Compound; Space group; System; Theory; κL at 100 nm grain size [W/(m·K)]
monoclinic AgSiTe₂; Pc; at 300 K; ML-r²SCAN+rVV10; 0.5
cubic ordered CaSe₀.₇₅S₀.₂₅; P4̄3m; at 300 K; ML-r2SCAN; 4.0
triclinic Sr₂MnInAsSe₃; P1; at 300 K; ML-r2SCAN; 1.1
Li2Sc2ZrS6; P-31m; at 300 K; ML-r2SCAN; 2.4
monoclinic Ac₂SiO₅; P2₁/c; at 300 K; ML-r2SCAN; 1.6
monoclinic RbLi(NO₃)₂; P2₁; at 300 K; ML-r2SCAN; 0.7
monoclinic ScTaO₄; C2/m; at 300 K; ML-r2SCAN; 6
triclinic Mg₂VAs₂Se₁₁; P1̄; at 300 K; ML-r²SCAN+rVV10; 1.0
orthorhombic SrPbTe₂S₆; Pmc2₁; at 300 K; ML-r2SCAN; 0.6
trigonal NiSnWO₆; P3̄1c; at 300 K; ML-r²SCAN+U; 5
monoclinic IrI₃; C2/m; at 300 K; ML-r²SCAN+rVV10; 2.7
Rb2Gd2SbBr11; Fddd; at 300 K; ML-r2SCAN; 0.33